Approximate values: calculated results with some random noise added.

In the approximate hybrid DFT (HSE06) description of bismuth at a substitutional site paired with bismuth at a substitutional site in Si, the complex binding energy for neutral pair from neutral constituents (energy cost of separating the pair) is about 0.50 eV.
Approximate hybrid DFT (HSE06) predicts the complex binding energy for neutral pair from neutral constituents (energy cost of separating the pair) for barium substituting for hafnium paired with magnesium substituting for hafnium in baddeleyite-type HfO2 (remark: the host may rearrange around Ba_Hf–Mg_Hf(0); the host may rearrange around Ba_Hf(0)) to be about 1.58 eV.
Based on approximate hybrid DFT (HSE06), the complex binding energy for neutral pair from neutral constituents (energy cost of separating the pair) for magnesium substituting for gallium paired with sulfur substituting for arsenic in GaAs is estimated at about 2.45 eV.
Approximate hybrid DFT (HSE06) predicts the complex binding energy for neutral pair from neutral constituents (energy cost of separating the pair) for Al on Ga's site next to Mg on Ga's site in β-Ga2O3 (C2/m) to be -0.35 eV.
The entry for silicon substituting for gallium paired with the hydrogen interstitial in CuAu-I ordered InGaAs2 (P-4m2, chemically ordered alloy) records the approximate hybrid DFT (HSE06) complex binding energy for neutral pair from neutral constituents (energy cost of separating the pair) as about 0.3 eV.
